Within ML-DFT (r2SCAN), Zr2Ir2GaAl3 [P-3m1] is found to have a daylight transmittance of a 10 nm film of 24.3 %.

Mn3Au3C [Fd-3m] was studied in ML-DFT (r2SCAN), where its daylight transmittance of a 10 nm film equals 25.7 %.

Y2PdAg3 [Pmm2] was studied in ML-DFT (r2SCAN), where its daylight transmittance of a 10 nm film equals 44.3 %.

SrNiZnGa2 [I-4m2] was studied in ML-DFT (r2SCAN), where its daylight transmittance of a 10 nm film equals 31.6 %.

Within ML-r2SCAN+rVV10, Ba4SrCu2As5 [R-3m] is found to have a daylight transmittance of a 10 nm film of 47.7 %.

Within ML-DFT (r2SCAN), TbOsC2 [Amm2] is found to have a daylight transmittance of a 10 nm film of 31.8 %.

Pt7Si [Fm-3m] was studied in ML-DFT (r2SCAN), where its daylight transmittance of a 10 nm film equals 18.2 %.

MgGa2Al [Pmmm] was studied in ML-DFT (r2SCAN), where its daylight transmittance of a 10 nm film equals 9.1 %.